Surrogate-model predictions

Q: What does ML-predicted HSE give for a Ca-on-Ga substitution complexed with a Fe-on-Ga substitution (Ca_Ga–Fe_Ga) in gallium monoarsenide (GaAs) (remark: shallow levels aren't counted)?
A: The ε(−1/−2) − E_v is 0.83 eV.

Q: What does surrogate HSE give for a C-on-O substitution complexed with a Ga-on-Mg substitution (C_O–Ga_Mg) in magnesium monoxide (MgO) (remark: shallow levels aren't counted)?
A: The ε(+5/+3) − E_v is 1.19 eV.

Q: What does estimated HSE give for a Ge-on-Al substitution complexed with a Li-on-Al substitution (Ge_Al–Li_Al) in theta-aluminum(III) oxide?
A: The complex binding energy (energy released on pairing) for Fermi energy at mid-gap is 1.18 eV.

Q: What does ML-r²SCAN give for C migration by the vacancy mechanism in Co [P63/mmc] (hcp, on Co's site, paired with a vacancy of Co)?
A: The migration barrier is 0.81 eV.

Q: What does surrogate r²SCAN give for vacancy-mediated O diffusion on the P sublattice in gallium monophosphide (GaP) (charge state +2)?
A: The migration barrier is 2.69 eV.

Q: What does ML-predicted HSE give for a substitutional Al dopant complexed with a substitutional Zn dopant (Al_C–Zn_C) in carbon (C) [Fd-3m] (remark: shallow levels aren't counted)?
A: The ε(0/−1) − E_v is 1.91 eV.

Task: estimate the ML-HSE result for an As-on-Hf substitution complexed with a N interstitial defect (As_Hf–N_i) in monoclinic hafnium(IV) oxide.
Answer: complex binding energy (energy released on pairing) for As_Hf⁻¹ + N_i⁻³ -> (As_Hf-N_i)⁻⁴ 0.22 eV

Task: estimate the ML-predicted r²SCAN result for vacancy-mediated Zr diffusion on the B sublattice in zincblende boron monoarsenide (charge state -2).
Answer: migration barrier 3.82 eV

Q: What does ML-HSE give for a C-on-N substitution complexed with a Ca-on-Ga substitution (C_N–Ca_Ga) in gallium mononitride (GaN) (remark: shallow levels aren't counted)?
A: The E_c − ε(+2/0) is 2.4 eV.

Q: What does ML-estimated HSE give for an In-on-Si substitution complexed with a C interstitial (In_Si–C_i) in 4H-carborundum [P63mc] (remark: shallow levels aren't counted)?
A: The ε(0/−1) − E_v is 2.1 eV.

Task: estimate the ML-estimated HSE result for a C-on-N substitution complexed with a Li-on-B substitution (C_N–Li_B) in h-boron nitride [P63/mmc] (remark: shallow levels aren't counted).
Answer: E_c − ε(−2/−3) 0.68 eV

Q: What does ML-predicted r²SCAN give for Cu migration by the vacancy mechanism in CoSi2 [Fm-3m] (fluorite-type, on Si's site, paired with a vacancy of Si)?
A: The migration barrier is 1.66 eV.

Task: estimate the ML-estimated HSE result for a Ge-on-Si substitution complexed with a Sr-on-Hf substitution (Ge_Si–Sr_Hf) in hafnium(IV) silicate (HfSiO4) [I41/amd].
Answer: complex binding energy (energy released on pairing) for Ge_Si⁰ + Sr_Hf⁻² -> (Ge_Si-Sr_Hf)⁻² 0 eV

Task: estimate the ML-predicted HSE result for a Lu-on-Si substitution complexed with a Nb-on-Si substitution (Lu_Si–Nb_Si) in beta-trisilicon tetranitride.
Answer: complex binding energy (energy released on pairing) for Fermi energy at mid-gap 0.82 eV

Q: What does surrogate HSE give for a Cr interstitial defect complexed with a vanadium interstitial defect in cadmium(II) telluride (CdTe)?
A: The complex binding energy (energy released on pairing) for Cr_i⁰ + vanadium_i⁺¹ -> (Cr_i-vanadium_i)⁺¹ is 0.56 eV.

Task: estimate the ML-predicted HSE result for an In-on-Cu substitution complexed with a Mo-on-Cu substitution (In_Cu–Mo_Cu) in cuprite (red copper oxide).
Answer: complex binding energy (energy released on pairing) for Fermi energy at the valence band edge -0.41 eV

Q: What does ML-estimated HSE give for a Zn-on-Sr substitution complexed with a H interstitial defect (Zn_Sr–H_i) in antiferrodistortive strontium titanium trioxide?
A: The complex binding energy (energy released on pairing) for Zn_Sr⁰ + H_i⁺¹ -> (Zn_Sr-H_i)⁺¹ is 0.44 eV.

Q: What does surrogate r²SCAN give for Pt migration by the interstitial mechanism in TiO2 [P42/mnm] (rutile, charge 0)?
A: The migration barrier is 1 eV.

Task: estimate the ML-predicted HSE result for a Zn-on-Al substitution complexed with a N interstitial (Zn_Al–N_i) in aluminium nitride (AlN) (remark: shallow levels aren't counted).
Answer: ε(+2/+1) − E_v 0.92 eV

Task: estimate the ML-estimated HSE result for a substitutional Ag dopant complexed with a Co interstitial defect (Ag_Si–Co_i) in elemental silicon (Si).
Answer: complex binding energy (energy released on pairing) for Ag_Si⁻¹ + Co_i⁰ -> (Ag_Si-Co_i)⁻¹ 1.39 eV

Task: estimate the ML-HSE result for a Ta-on-Zr substitution complexed with an O interstitial (Ta_Zr–O_i) in ordered Hf0.5Zr0.5O2 [Pc] (long-range-ordered alloy).
Answer: complex binding energy (energy released on pairing) for Fermi level at the host's own trapped hole's level -0.38 eV

Task: estimate the ML-HSE result for Re diffusing interstitially in germanium (Ge) (charge state +1).
Answer: migration barrier 1.13 eV

Q: What does estimated HSE give for a N-on-O substitution complexed with a N-on-O substitution (N_O–N_O) in α-tin(II) oxide [P4/nmm]?
A: The complex binding energy (energy released on pairing) for neutral defects is 0.56 eV.

Task: estimate the ML-estimated r²SCAN result for Bi diffusing interstitially in α-quartz germanium(IV) oxide (charge state +1).
Answer: migration barrier 0.89 eV